formula & method & interface energy [J m-2] \\
\hline
Ni2Ga3 on InP(110) & ML-DFT-r2SCAN & 1.04 \\
yttrium antimonide–silicon(110) interface & ML-DFT-r2SCAN & 1.04 \\
Rh2Sb on c-BN(001) & ML-DFT-r2SCAN & 4.66 \\
NbPtSi on β-Ga2O3(001) & ML-DFT-r2SCAN & 1.17 \\
Sr5Si3–aluminum phosphide (001) interface & ML-DFT-r2SCAN & -0.22 \\
W2B on CdS(000-1) & ML-DFT-r2SCAN & 1.62 \\
NiGa on 4H-SiC(000-1) & ML-DFT-r2SCAN & 1.62 \\
Ti3Pd5–aluminum nitride (10-10) interface & ML-DFT-r2SCAN & 1.77 \\
copper monotelluride–gallium nitride (000-1) interface & ML-DFT-r2SCAN & 1.47 \\
Nb5Si3 on 4H-SiC(0001) & ML-DFT-r2SCAN & 2.48 \\
ScNi on CdZnTe2(001) & ML-DFT-r2SCAN & -0.18 \\
YPd3–6H-SiC(000-1) interface & ML-DFT-r2SCAN & 1.24 \\
strontium monogermanide–SiGe(110) interface & ML-DFT-r2SCAN & 0.58 \\
TaCr2–silicon(111) interface, with Au segregation & ML-DFT-r2SCAN & 0.72 \\
Ti2Cu3–zinc oxide (10-10) interface & ML-DFT-r2SCAN & -1.95 \\
PtZn–silicon(111) interface & ML-DFT-r2SCAN & 0.16 \\